Surrogate-model predictions

surrogate r²SCAN+rVV10 predicts that Fm-3m Rb2Te(110) on I-42d ZnCN2(110) has an ideal work of separation of 0.6 J/m2.
surrogate r²SCAN+rVV10 predicts that Pnnm Zr2Se(010) on Fm-3m PbSe(111) (remark: this method failed a lab check: work of separation) has an ideal work of separation of 1.6 J/m2.
surrogate r²SCAN+rVV10 gives P6/mmm CoSn(10-10) on P63/mcm Y5Si3(10-10) an ideal work of separation of 2.8 J/m2.
surrogate r²SCAN+rVV10 predicts that Cr2O3(01-12) (R-3c) with a HfS3(001) (P21/m) overlayer has an ideal work of separation of 0.4 J/m2.
surrogate r²SCAN+rVV10 predicts that Cu(110) (Fm-3m) with a HfSi2(001) (Cmcm) overlayer has an ideal work of separation of 3.1 J/m2.
surrogate r²SCAN+rVV10 predicts that TlCl(110) (Pm-3m) with a VTc(111) (Pm-3m) overlayer (remark: this method failed a lab check: work of separation) has an ideal work of separation of 1.5 J/m2.
surrogate r²SCAN+rVV10 predicts that BaTe(100) (Fm-3m) with a PaN(100) (Fm-3m) overlayer (remark: this method failed a lab check: work of separation) has an ideal work of separation of 0.8 J/m2.
surrogate r²SCAN+rVV10 predicts that NiGe(101) (Pnma) with a NbGa3(101) (I4/mmm) overlayer has an ideal work of separation of 2.9 J/m2.
surrogate r²SCAN+rVV10 gives HfO2(110) (Pca21) with a TiAl(101) (P4/mmm) overlayer (remark: this method failed a lab check: work of separation) an ideal work of separation of 2.2 J/m2.
surrogate r²SCAN+rVV10 gives TeO3(01-12) (R-3c) with a KLaTe2(0001) (R-3m) overlayer an ideal work of separation of 0.9 J/m2.
surrogate r²SCAN+rVV10 predicts that LaPd3(111) (Pm-3m) with a Ti5Si3(10-10) (P63/mcm) overlayer has an ideal work of separation of 3.1 J/m2.
surrogate r²SCAN+rVV10 gives P6222 TaGe2(0001) on Fm-3m CeO2(111) (remark: this method failed a lab check: work of separation) an ideal work of separation of 1.9 J/m2.
surrogate r²SCAN+rVV10 predicts that UO3(110) (Pm-3m) with a ZnAl2Te4(100) (I-4) overlayer has an ideal work of separation of 0.8 J/m2.
surrogate r²SCAN+rVV10 predicts that Fm-3m BaTe(100) on P4/nmm BiOCl(001) has an ideal work of separation of 0.3 J/m2.
surrogate r²SCAN+rVV10 predicts that the Rh(001)–Nb2C(01−12) interface (remark: this method has passed no lab check, and failed one on pairs that react) has an ideal work of separation of 4.7 J/m2.
surrogate r²SCAN+rVV10 predicts that CoSi(100) (P213) with a Ti3InN(100) (Pm-3m) overlayer has an ideal work of separation of 4 J/m2.